Approximate values from a learned model for real and hypothetical materials (not simulated directly):

* HfTiO4 (hafnium titanate) in No. 109, H at an interstitial site (H_i): an ML model of the study of a defect (r2SCAN, against HSE06's band edges, with one trapped carrier's self-interaction removed) (remark: further charges may be stable) defect formation enthalpy at mid-gap E_F under the growth conditions most favourable to the defect 0.01 eV